Estimated by a model fitted to DFT

compound & symmetry & system & functional & result \\
\hline
cubic O3Sc2 & - & complex formed by vanadium in an interstitial position and Si substituting for O & surrogate HSE06 hybrid DFT & binding energy (energy released on pairing) for Si_O^-1 + vanadium_i^+1 → (Si_O–vanadium_i)^0 2.1 eV \\
rhombohedral LaAlO3 & R-3c & vacancy of Al next to interstitial vanadium (V, which isn't a vacancy) & ML-HSE06 hybrid DFT & binding energy E$_{b}$ (positive means attraction) for (V$_\text{Al}$–vanadium$_\text{i}$)$^{2+}$ from V$_\text{Al}^{-}$ + vanadium$_\text{i}^{3+}$ 3.95 eV \\
HfZrO4 & Pc & Ca on Zr's site next to Mg on Zr's site, an ordered alloy & surrogate HSE06 & energy gain upon Ca_Zr(0) + Mg_Zr(0) → Ca_Zr–Mg_Zr(0) 1.32 eV \\
c-In2O3 & - & S replacing an O atom beside a La atom occupying an In site & ML-predicted HSE06 & energy released by the reaction La_In(0) + S_O(+2) → La_In–S_O(+2) 0.16 eV \\
cubic Y2O3 & - & Na interstitial in the first coordination shell of one Ge atom in place of a host Y atom & ML-predicted HSE06 & pair binding energy at total charge -2 1.6 eV \\
CaF2 & Fm-3m & complex of Ga substituting for Ca and a vacancy on the F site & ML-estimated HSE06 & stabilization energy of the pair in Ga_Ca(-2) + v_F(-1) → Ga_Ca–v_F(-3) 1.23 eV \\
cubic diamond (C) & - & complex of Mg substituting for C and Te at a site normally held by C at nearest-neighbour separation & surrogate HSE06 & binding energy of the pair in charge state +1 5.01 eV \\
beta-Ga2O3 & C2/m & Mo substituting for Ga paired with a H_i interstitial & estimated HSE06 & neutral-state association energy 0.1 eV \\
crystalline InGaZnO4, with Ga and Zn ordered in rows & - & complex of substitutional tantalum on the gallium sublattice and a vacant zinc site & ML-predicted HSE06 & binding energy (Fermi level at the conduction band's bottom) 1.75 eV \\
β-Si3N4 & - & Ba at a Si site next to In in place of one Si atom & ML-estimated HSE06 & pair binding energy for a Fermi level at the valence band's top 0.81 eV \\
α-SnO & P4/nmm & In_Sn-P_O complex & ML-estimated HSE06 & neutral complex dissociation energy 0.49 eV \\
zinc-blende ZnSe & F-43m & Cl on Se's site next to W on Zn's site & estimated HSE06 & neutral complex dissociation energy 1.01 eV \\
HfO2 & Pca21 & La_Hf-O_i complex & ML-predicted HSE06 & defect-pair binding energy for La_Hf(-1) + O_i(0) → La_Hf–O_i(-1) 0.5 eV \\
wurtzite GaN & P63mc & C substituting for Ga with substitutional Lu on the Ga site as its nearest neighbour & ML-HSE06 & binding energy (positive if they attract) (between neutral defects) 0.7 eV \\
bulk 2H-WSe2 & - & complex of Fe replacing a W atom and S in place of one Se atom & ML-estimated HSE06 & binding energy (positive if they attract) (Fermi level at mid-gap) 0.07 eV \\
α-Ge & - & zinc replacing a germanium atom paired with a vacancy on the germanium site & estimated HSE06 & fixed-charge binding energy for Zn_Ge(-2) + v_Ge(-1) → Zn_Ge–v_Ge(-3) 0.52 eV \\